Machine-learning estimates for materials that may not exist.

crystal, symmetry, case, theory, remark, result
MgSnO3, R3c, "neutral O vacancy, O-rich", ML-DFT-r2SCAN, -, defect formation energy 4.75 eV
Ta4Nb2Se5S10, Pm, -, ML-r2SCAN+rVV10, -, estimated band gap 0.00 eV
Ba2VO3N, "P1, triclinic", -, ML-DFT-r2SCAN, -, estimated band gap 3.06 eV
CaTiWO6, "P-31c, trigonal", -, ML-PBE0, without LO-TO splitting, top optical phonon 814 cm-1